ML estimates for real and hypothetical materials (not simulated directly):

SiGe (Ge fraction 0.125)/Si0.78125Ge0.125Sn0.09375, strained to Si (001) was studied in ML-HSE06 with spin–orbit coupling (remark: this method failed a lab check), where its band offset VBM(first layer) − VBM(second layer) equals -0.38 eV.
Within ML-HSE06 with spin–orbit coupling, In0.6875Ga0.3125As0.5P0.5/In0.75Al0.25As0.625P0.375 on GaSb(001) (remark: this method failed a lab check) is found to have a band offset VBM(first layer) − VBM(second layer) of 0.13 eV.
Within ML-HSE06 with spin–orbit coupling, Si0.0625Ge0.9375/Hg0.125Mg0.875S on GaAs(001) (remark: this method failed a lab check) is found to have a band offset VBM(first layer) − VBM(second layer) of 2.44 eV.
Within ML-HSE06 with spin–orbit coupling, Ge/In0.25Al0.75As0.4375P0.5625, strained to ZnSe (110) (remark: this method failed a lab check) is found to have a band offset VBM(first layer) − VBM(second layer) of 1.28 eV.
AlGaP (Al fraction 0.125)/ZnSSe (Se fraction 0.75), strained to GaAs (110) was studied in ML-HSE06 with spin–orbit coupling (remark: this method failed a lab check), where its band offset VBM(first layer) − VBM(second layer) equals 0.64 eV.
AlGaAs (Al fraction 0.8125)/GaAs, strained to GaAs (110) was studied in ML-HSE06 with spin–orbit coupling (remark: this method failed a lab check), where its band offset VBM(first layer) − VBM(second layer) equals -0.47 eV.
Within ML-HSE06 with spin–orbit coupling, CdS0.3125Se0.625Te0.0625/HgCdSe (Hg fraction 0.0625), strained to ZnTe (001) (remark: this method failed a lab check) is found to have a band offset VBM(first layer) − VBM(second layer) of -0.03 eV.
AlAsP (P fraction 0.6875)/GaP, strained to GaAs (001) was studied in ML-HSE06 with spin–orbit coupling (remark: this method failed a lab check), where its band offset VBM(first layer) − VBM(second layer) equals -0.50 eV.